Estimates, from a fitted model

Zr0.98Hf0.02C0.82 datasheet
ML-estimated tensile modulus (typ.): 346 GPa